# Neural-network predictions for real and hypothetical materials (not calculations)

Within ML-DFT (r2SCAN), BaMg2Al7B2 (R-3m) is found to have an unscreened intraband plasma energy of 4.9 eV. Within ML-r2SCAN+U, Mg4Cr5Sb8P4O37 (P21/c) is found to have a valence-band separation E_v1 − E_v2 within the VBM spin channel of 0.00 eV. Mg3SnO (Pm-3m) (at 300 K) was studied in ML-DFT (r2SCAN), where its anharmonic phonon linewidth as a percentage of phonon frequency (weighted by heat capacity) equals 2.4. Within ML-DFT (r2SCAN), Y3MgOs2Ir2 (P4/mmm) is found to have a dip reflectivity R_dip of 42 %.